| Formula | Space group | System | Theory | Result |
|---|---|---|---|---|
| monoclinic NaRbF$_3$ | C2/m | - | ML-r²SCAN | valence-band hole effective mass 13 mₑ |
| K2TaH7 | C2/c | - | ML-r²SCAN | valence-band hole effective mass 3.1 mₑ |
| monoclinic C$_2$Rb$_5$N$_4$O$_3$PZn | P2$_1$/c | - | ML-r²SCAN+rVV10 | valence-band hole effective mass 11 mₑ |
| cubic SrKF$_3$ | Pm-3m | - | ML-r²SCAN | valence-band hole effective mass 3 mₑ |
| Cd4Ga4Te3Se7 | P-1 | carriers: both | ML-HSE06 with spin-orbit coupling where it matters, averaged at 300 K, over all directions | direction-averaged hole mass from HSE06 0.8 mₑ |
| monoclinic MnMgAl$_2$O$_6$ | C2/m | - | ML-r²SCAN+U | valence-band hole effective mass 4 mₑ |
| rhombohedral LaCs$_2$Sb$_4$O$_{12}$F | R-3 | - | ML-r²SCAN+rVV10 | valence-band hole effective mass 8 mₑ |
| tetragonal CoCuS$_2$ | I-42d | - | ML-r²SCAN | valence-band hole effective mass 1.1 mₑ |